Output of a DFT surrogate for materials that may not exist:

Task: estimate the ML-r2SCAN meta-GGA result for YMnInS3 (space group P-1).
Answer: electron effective mass 1.7 electron masses

Q: What does ML-r2SCAN+rVV10 give for K₂RbYZr₂Se₁₂ (space group No. 2)?
A: The electron effective mass is 1.1 electron masses.

Q: What does ML-r2SCAN+rVV10 give for Rb3Tl2I5 (space group C2/m)?
A: The electron effective mass is 0.6 electron masses.

Q: What does ML-r2SCAN+rVV10 give for C₂H₁₃B₁₁RbNO (space group No. 12)?
A: The electron effective mass is 4 electron masses.

Q: What does ML-r2SCAN meta-GGA give for Sc₄O₄Se₃ (space group No. 38)?
A: The electron effective mass is 0.21 electron masses.

Q: What does ML-r2SCAN+U give for NiTaV₂O₆ (space group No. 146)?
A: The electron effective mass is 10 electron masses.

Q: What does ML-r2SCAN+U give for Sr₂TaMoO₆ (space group No. 14)?
A: The electron effective mass is 0.8 electron masses.

Task: estimate the ML-HSE06 with spin-orbit coupling where it matters, over all directions result for Al₂SeS₂ (space group No. 166).
Answer: electron effective mass 0.4 electron masses

Task: estimate the ML-r2SCAN+rVV10 result for BaSe (barium selenide) (space group No. 225).
Answer: electron effective mass 0.4 electron masses

Q: What does ML-r2SCAN meta-GGA give for Ni₇Co₂O₉ (space group No. 225)?
A: The electron effective mass is 1.5 electron masses.

Q: What does ML-r2SCAN meta-GGA give for Ta₇V₇MoPoO₄₀ (space group No. 8)?
A: The electron effective mass is 1.5 electron masses.

Task: estimate the ML-r2SCAN+rVV10 result for Ag₂MgSnS₄ (space group No. 82).
Answer: electron effective mass 0.22 electron masses